# Estimates from a network trained on simulations for possibly hypothetical materials (not calculations)

When Cu₅SiSF₉ (Imma) is calculated with ML-r²SCAN, the predicted band gap is 0.1 eV.
When La₃Pr₃Zn₄Ga₃Ni₇ (R3m) is calculated with ML-r²SCAN (remark: 4f levels left out), the predicted band gap is 0.0 eV.
When Mg₃₂B₁₅As (Im3̄m) is calculated with ML-r2SCANh, the predicted band gap is 0.0 eV.
When Rh₂Si₃Bi (P3̄m1) is calculated with ML-r²SCAN, the predicted band gap is 0.0 eV.